Estimates, from a fitted model

# ML-estimated average volume per atom [Å³]
RuPd, 14.1
Zr2Ca7NbN9, 15.0
SK0.06Na1.94, 23
Ce2MoO6, 14.3
GaGeBO5, 11.0
RbNd0.1Pr0.9S2, 29
HfPt2, 16.8
Ba3V2Te4O3, 27
V2Pr2AuO, 18.9
Tl2CuPbC6O12, 14.1
SbPb, 31
K3HoP2O8, 14.6
Tm4Mn5Ge6, 17.9
Rb2CoH4, 18.7
CsK2MnO2, 23
LaH2S2Cl, 19.0
LiHgP3O9, 12.4
Ag2Te4Se11, 27
Ba2LaSeO6, 15.6
Sr3V6N8O6, 13.3
C7H5Cl2O2Mo, 13.2
P2Ti2S7, 22
Rb2Cd2PdBr8, 32
La3GaSe5O, 24